Machine-learning estimates, not calculations

[ML-estimated DFT-HSE06] m-hafnium oxide, In incorporated on the Hf sublattice adjacent to interstitial Hf: binding energy of the complex (energy released on pairing) for (In_Hf–Hf_i)^{3-} from In_Hf^{-} + Hf_i^{2-} = 0.69 eV
[estimated DFT-HSE06] 4H-SiC (P63mc), Pt on Si's site next to interstitial O: binding energy of the complex (energy released on pairing) for neutral pair from neutral constituents = 1.06 eV